Estimates from a network trained on simulations for possibly hypothetical materials (not first-principles results).

interface between rhenium(0001) and B-terminated niobium diboride (0001) (aluminium diboride structure) by ML-r2SCAN+rVV10 (remark: this method failed a lab check) → effective work of adhesion min(W$_{sep}$, 2γ_metal) 5 J m⁻²
ZrTi$_{2}$VGe$_{6}$ (Cmmm, orthorhombic) by ML-DFT-r2SCAN → imaginary dielectric function ε$_{2}$(633 nm) 25
Ta$_{6}$V$_{5}$Pd (Immm, orthorhombic) by ML-DFT-r2SCAN → maximum ρλ over the transport axes 15 ×10⁻¹⁶ Ω m²
Ta$_{2}$Mn$_{3}$Ni (I4$_{1}$/acd, tetragonal) by ML-DFT-r2SCAN → transverse speed of sound 2.9 km s⁻¹
ScTi2ZrN5 (Cmcm) by ML-DFT-r2SCAN → magnetic moment 0.00 μB/atom
Ca2Pt6B (Fm-3m) by ML-DFT-r2SCAN → r.m.s. Fermi speed 5.0 ×10⁵ m/s
CdPbBr$_{4}$ (C2/m, monoclinic) by ML-DFT-HSE06 → predicted electronic band gap E$_{g}$ with SOC included 3.2 eV
Mg3Ga8P10 (P3m1) by ML-DFT-r2SCAN → cell volume per atom 20 A^3/atom